Learned estimates of DFT results for possibly hypothetical materials (not first-principles results).

Formula	Symmetry	System	Method	Remark	Result
TlSbO₃(012) slab	Pnna, orthorhombic	-	ML-r2SCAN	-	E_surf 0.5 J m⁻²
rhombohedral Bi (011̄2)/cubic BaSnO₃ (100)	-	-	ML-r²SCAN+rVV10 with HSE06 band edges	this method failed a lab check	φBn 0.0 eV
MgV₂O₂F₈(133) slab	C2/m, monoclinic	from the bulk band edges	ML-r2SCAN	-	E_vac − E_VBM 10.1 eV
Ba₂MgO₃	Fddd, orthorhombic	calculated at 300 K	ML-r2SCAN	-	isotopically pure lattice thermal conductivity 1.8 W/mK
NbCr2 on CdS(0001)	-	-	ML-r²SCAN with HSE06 band edges	this method failed a lab check	φBn -0.2 eV
SrAg4Sn	Cmmm	-	ML-r2SCAN	-	E_form -0.2 eV per atom
CIr2Al2Ge5	I4/mmm	(211) surface	ML-r2SCAN	-	electron work function 4.6 eV
silicon lanthanum magnesium aluminum oxide glass (La/(Si+La+Mg+Al) = 0.28, Mg/(Si+La+Mg+Al) = 0.23, Al/(Si+La+Mg+Al) = 0.2)	-	-	an ML model of a learned potential	-	volumetric mass density 4.0 g/cc
amorphous Al71As15Sc14 oxide	-	-	ML-HSE06	a learned potential made the glass	estimated band gap including tail states 5.1 eV
Lu₂WO₆	P2/c, monoclinic	Cl substituting for O, defect formation energy minimized over growth conditions	ML-r²SCAN with HSE06 band edges	further charges may be stable	defect formation energy at mid-gap 1.0 eV
Y₂Zr₃Ti₅C₅	P1, triclinic	-	ML-r²SCAN, quasi-harmonic to first order	-	αV/3 at 300 K (r2SCAN) 6 10⁻⁶/K
SrPtSb	I4₁md, tetragonal	-	ML-r2SCAN	-	estimated VBM–CBM gap 0.0 eV